Estimated by a model fitted to DFT

Crystal & Functional & Remark & Result \\
\hline
cubic TiW(110) [bcc (110)] on an orthorhombic BaAg$_2$(112) substrate & surrogate r2SCAN+rVV10 & - & work per unit area to separate the interface into two free surfaces 2.21 J/m2 \\
P63/mmc Tl(0001) on Cmcm SrSn(001) & surrogate r2SCAN+rVV10 & - & work per unit area to separate the interface into two free surfaces 0.89 J/m2 \\
P21/c LaVO4(001) on P41212 SiO2(001) & surrogate r2SCAN+rVV10 & - & work per unit area to separate the interface into two free surfaces 2.03 J/m2 \\
orthorhombic antiperovskite Ba$_3$GeO(010) on a cubic RbCl(100) substrate & surrogate r2SCAN+rVV10 & - & work per unit area to separate the interface into two free surfaces 0.38 J/m2 \\
fluorite CaF$_2$(110) on a rhombohedral ZnSnF$_6$(01$\bar{1}$2) substrate & surrogate r2SCAN+rVV10 & - & work per unit area to separate the interface into two free surfaces 0.39 J/m2 \\
hexagonal Zr$_5$Si$_3$(0001) on an orthorhombic Cs$_2$S$_3$(110) substrate & surrogate r2SCAN+rVV10 & this method failed a lab check: work of separation & work per unit area to separate the interface into two free surfaces 1.49 J/m2 \\
Pbam Ru5Si3(100) on P-6m2 TaN(11-20) & surrogate r2SCAN+rVV10 & - & work per unit area to separate the interface into two free surfaces 4.17 J/m2 \\
W(110) in contact with antifluorite-type Li$_2$O(111) & surrogate r2SCAN+rVV10 & this method failed a lab check: a work of adhesion's change between two substrates & reversible work per unit area to separate the interface into two free surfaces 0.5 J/m2 \\
Pm-3m NdCd(100) on P-3m1 Ag2BaS2(0001) & surrogate r2SCAN+rVV10 & this method failed a lab check: work of separation & work per unit area to separate the interface into two free surfaces 1.98 J/m2 \\
cubic Co$_2$MnSi(111) on a tetragonal Zr$_2$Ni(110) substrate & surrogate r2SCAN+rVV10 & - & work per unit area to separate the interface into two free surfaces 4.55 J/m2 \\
I41/amd YSi2(001) on Pm-3m PrCd(111) & surrogate r2SCAN+rVV10 & - & work per unit area to separate the interface into two free surfaces 2.22 J/m2 \\
cubic PdCu$_3$(100) on a tetragonal VNi$_3$(001) substrate & surrogate r2SCAN+rVV10 & - & work per unit area to separate the interface into two free surfaces 5.02 J/m2 \\
B2 YAg(100) on a hexagonal LiPd(10$\bar{1}$0) substrate & surrogate r2SCAN+rVV10 & - & work per unit area to separate the interface into two free surfaces 3.32 J/m2 \\
hexagonal Pd$_2$Si(10$\bar{1}$0) on a cubic Ir(111) substrate & surrogate r2SCAN+rVV10 & - & work per unit area to separate the interface into two free surfaces 4.03 J/m2 \\
Ir(111) on V-ended V3Si(111) (A15 structure) & surrogate r2SCAN+rVV10 & this method has passed no lab check, and failed one on pairs that react & reversible work per unit area to separate the interface into two free surfaces 5.44 J/m2 \\
δ-NbN(100) on a cubic MgAu(100) substrate & surrogate r2SCAN+rVV10 & - & work per unit area to separate the interface into two free surfaces 2.54 J/m2 \\